Calculated results with some random noise added

Crystal  Symmetry  System  Theory  Remark  Result
wurtzite AlN  -  Ca_Al substitution next to a vacancy on the N site  approximate HSE06  -  position of the +1/0 level above the VBM 1.46 eV
β-Ga2O3  C2/m  In on the Ga sublattice immediately neighbouring an empty Ga lattice site  approximate HSE06  In_Ga–v_Ga(-3) may not be converged; In_Ga–v_Ga can rearrange into a lower defect  -2/-3 ionization level above the VBM 2.6 eV
m-HfO2  -  nearest-neighbour pair of the Ta_Hf substitutional defect and substitutional Si on the Hf site  approximate HSE06  -  transition level above valence band (+1/0) 4.58 eV
4H-SiC  -  B on Si's site  approximate HSE06  -  transition level above valence band (0/-1) 0.09 eV
sapphire (Al2O3)  -  single Zn atom replacing Al paired with substitutional Mg on the Al site at nearest-neighbour distance  approximate HSE06  -  -1/-2 level relative to the VBM 1.71 eV
Hf0.5Zr0.5O2 in hafnia's polar orthorhombic form, with Hf and Zr in alternate (001) planes  -  one La atom in place of a host Zr atom and Y occupying one Zr site side by side  approximate HSE06  the host may rearrange around La_Zr–Y_Zr(+2); the host may rearrange around La_Zr–Y_Zr(+1)  transition level for +2/+1 relative to the VBM 0.63 eV